ML-r²SCAN+rVV10 with HSE06 band edges predicts that N on Se's site in Sb2TeSe2 (R3m) (remark: further charges may be stable) has a (0/1−) charge transition level above the VBM of 0.00 eV.
ML-DD-RSH-CAM predicts that a vacant cobalt site in tetragonal As$_2$CoGa$_3$Se$_2$ (P-4m2) (remark: further charges may be stable) has a (0/1−) charge transition level above the VBM of 0.52 eV.
ML-DD-RSH-CAM predicts that a vacant copper site in tetragonal Cu$_2$GeMgTe$_4$ (I-42m) (remark: further charges may be stable) has a (0/1−) charge transition level above the VBM of 0.02 eV.
ML-r²SCAN with HSE06 band edges gives boron at the carbon position in triclinic C$_9$H$_{10}$O$_4$ (P-1) (remark: further charges may be stable) a (0/1−) charge transition level above the VBM of 2.20 eV.